| crystal | space group | case | functional | remark | result |
|---|---|---|---|---|---|
| P63/mmc Co(0001) on Cmce FeSi2(110) | - | - | ML-r2SCAN+rVV10 with HSE06 band edges | this method failed a lab check | electron Schottky barrier 1.11 eV |
| PbSn₂Te₃ | Cmc2₁ | - | ML-r2SCAN+rVV10 | - | me* 0.29 m_0 |
| Hf₃Ga₄Zn₂ | C2/m | - | ML-r²SCAN | - | formation enthalpy -0.45 eV per atom |
| ZnCdSe2 | P3m1 | Cd on Se's site | ML-DD-RSH-CAM | further charges may be stable | acceptor level (0/-) above Ev 2.55 eV |
| Si₀.₈Tm₀.₂O₁.₉ gate dielectric on GaP | - | - | ML-r2SCAN with hybrid band edges | a learned potential made the glass; this method failed a lab check; 4f levels left out | conduction band offset ΔEc (positive if lower in GaP) 2.86 eV |
| (100)-oriented CoGe₂Pd₃S₄ surface | C2 | - | ML-r2SCAN+rVV10 | - | surface formation energy 0.80 J/m² |
| Ba₉SbMo₆As₁₃O₃ | R3m | - | ML-r2SCAN+rVV10 | - | B0 56 GPa |
| β-Al₀.₇₅In₀.₅Ga₀.₇₅O₃–β-Al₀.₂₅Ga₁.₇₅O₃ heterointerface, pseudomorphic on β-In₀.₂₅Ga₁.₇₅O₃(010) | - | - | an ML model of a dielectric-dependent hybrid+SOC | this method failed a lab check | valence band offset ΔEv (positive if lower in β-Al₀.₂₅Ga₁.₇₅O₃) -0.03 eV |
| NaC10AsF14 | P-1 | (001) surface | ML-r²SCAN | - | valence band maximum below the vacuum level 6.43 eV |
| La₄Al₉Ni₄Sb₃ | Pmm2 | - | ML-r²SCAN | - | predicted band gap 0.00 eV |
| Ti₄Ge₈Ru₃ | I4/mmm | - | ML-r2SCAN, quasi-harmonic to first order | - | αV/3 at 300 K (r2SCAN) 10.7 10⁻⁶/K |
| Ba₂SnO₄ | I4/mmm | Zr(Ba) | ML-DD-RSH-CAM | further charges may be stable | donor level (+/0) above Ev 5.03 eV |